# A fitted model's guesses for real and hypothetical materials (not simulated directly)

tetragonal RhNiSi4 (P4/mmm, #123); ML-r2SCAN; ⟨ωph⟩: 274 cm^-1
rhombohedral MnPt3S8 (R-3m, #166); ML-r2SCAN+rVV10; ⟨ωph⟩: 247 cm^-1
AcZn4SiPd3Au3 (P63/mmc); ML-r2SCAN; ⟨ωph⟩: 127 cm^-1
RaSnO2 (P21/c); ML-r2SCAN; ⟨ωph⟩: 215 cm^-1
orthorhombic LiBa4GaSb4 (Pban, #50); ML-r2SCAN+rVV10; ⟨ωph⟩: 110 cm^-1
cubic K2USnO6 (Fm-3m, #225); ML-r2SCAN+U; ⟨ωph⟩: 292 cm^-1
orthorhombic YAgSeTe (P212121, #19); ML-r2SCAN; ⟨ωph⟩: 107 cm^-1
cubic Ag3Ga (Pm-3m, #221); ML-r2SCAN; ⟨ωph⟩: 103 cm^-1
Cd3Sn2O7 (I4/mmm); ML-r2SCAN; ⟨ωph⟩: 299 cm^-1
monoclinic WAlP2S6 (C2, #5); ML-r2SCAN+rVV10; ⟨ωph⟩: 282 cm^-1
triclinic AuAlAs2O6 (P1, #1); ML-r2SCAN; ⟨ωph⟩: 394 cm^-1
monoclinic La15ScO24 (C2, #5); ML-r2SCAN; ⟨ωph⟩: 260 cm^-1